Surrogate-model predictions

A single Cl atom replacing N immediately neighbouring substitutional Y on the Al site in wurtzite AlN was studied in ML-predicted HSE06, where its pair binding energy for a Fermi level at the valence band's top equals 0.14 eV. A nearest-neighbor pair of an I atom occupying an O site and an Ag_Sn substitution in alpha-SnO was studied in surrogate HSE06, where its charge-conserving binding energy for Ag_Sn(+1) + I_O(+1) → Ag_Sn–I_O(+2) equals 0.57 eV. A complex of an extra, interstitial N atom and an extra, interstitial N atom in monoclinic HfO2 in P21/c was studied in estimated HSE06, where its pair binding energy at total charge -6 equals -1.05 eV. Within estimated HSE06, an arsenic substitutional on nitrogen next to interstitial vanadium in h-boron nitride in #194 is found to have an association energy (energy released on pairing) for (As$_\text{N}$–vanadium$_\text{i}$)$^{••}$ from As$_\text{N}^{×}$ + vanadium$_\text{i}^{••}$ of 0.9 eV. Within surrogate HSE06, the N_O-Y_In pair in bixbyite In2O3 in Ia-3 is found to have a binding energy associated with N_O(-1) + Y_In(0) → N_O–Y_In(-1) of -0.32 eV. Hf at a Si site beside As at a Si site in β-Si3N4 was studied in ML-estimated HSE06, where its energy released by the reaction As_Si(-1) + Hf_Si(0) → As_Si–Hf_Si(-1) equals 0.64 eV. S on O's site next to interstitial Be in crystalline InGaZnO4, with Ga and Zn ordered in rows was studied in surrogate HSE06, where its fixed-charge binding energy (q = +4) equals -0.99 eV. Cl on the N sublattice in the first coordination shell of Ta at a site normally held by Ga in wurtzite GaN was studied in ML-estimated HSE06, where its energy released by the reaction Cl_N(0) + Ta_Ga(+1) → Cl_N–Ta_Ga(+1) equals 0.69 eV. P on the Si site next to interstitial Cu in 4H-SiC was studied in surrogate HSE06, where its pair binding energy for a Fermi level at mid-gap equals -0.42 eV. Nb on W's site next to interstitial Na in 2H-WS2 in P63/mmc was studied in ML-HSE06, where its binding energy associated with Nb_W(-1) + Na_i(+1) → Nb_W–Na_i(0) equals 0.46 eV. Within estimated HSE06, the nearest-neighbour pair of one Sr atom in place of a host Hf atom and a single C atom replacing O in HfZrO4 in Pc (an ordered alloy) is found to have a binding energy with pair and constituents neutral of 5.07 eV. A single Li interstitial in the first coordination shell of the N_S substitutional defect in zinc-blende ZnS in F-43m was studied in ML-HSE06, where its binding energy (positive if they attract) (between neutral defects) equals 3.97 eV. Ni substituting for Al in the first coordination shell of a vacancy left by a missing O atom in θ-Al2O3 was studied in ML-estimated HSE06, where its neutral complex dissociation energy equals 3.17 eV. Within estimated HSE06, substitutional Lu on the Si site with Zn on the Si sublattice as its nearest neighbour in Si2N2O in Cmc21 is found to have a fixed-charge binding energy (q = -2) of -0.13 eV. The Ge_Mo-Cl_i pair in 2H-MoS2 in P63/mmc was studied in ML-predicted HSE06, where its equilibrium binding energy at mid-gap equals 1.47 eV. Within estimated HSE06, hafnium in place of one silicon atom paired with a N_i interstitial in α-quartz SiO2 is found to have a binding energy with pair and constituents neutral of 0.42 eV. The first-neighbour pair formed by an extra Co atom between lattice sites and Si at a site normally held by Zn in zinc-blende ZnTe was studied in surrogate HSE06, where its neutral binding energy equals 0.74 eV. Within ML-HSE06, the nearest-neighbour configuration of Zr substituting for Ga and interstitial Mn in β-Ga2O3 is found to have a defect-pair binding energy for Zr_Ga(+1) + Mn_i(+2) → Zr_Ga–Mn_i(+3) of -0.87 eV. Substitutional S on the As site next to interstitial vanadium in gallium monoarsenide was studied in ML-estimated HSE, where its pair binding energy (energy cost of separating the pair) for E_F at the VBM equals -0.67 eV. A nearest-neighbor pair of a F interstitial and C in place of one Zr atom in m-ZrO2 was studied in ML-predicted HSE06, where its pair binding energy at total charge -1 equals 1.03 eV. The Fe_Zn-V_O pair in wurtzite ZnO was studied in ML-predicted HSE06, where its equilibrium binding energy at mid-gap equals -0.21 eV. Within surrogate HSE06, P on the Ti site next to S on the O site in rutile TiO2 in P42/mnm is found to have a complex binding energy for total charge +3 of 0.72 eV. Within ML-predicted HSE06, a calcium atom occupying an indium site paired with cadmium in place of one indium atom in zinc-blende InP is found to have a binding energy in the neutral charge state of 0.1 eV. Cd substituting for Ge in the first coordination shell of one Sn atom in place of a host Ge atom in α-Ge was studied in estimated HSE06, where its binding energy of the -2 complex equals -0.13 eV.